Compound	Space group	Method	Estimated electronic band gap [eV]
Tl3PbIn3Br8	Cc	ML-r²SCAN+rVV10	2.17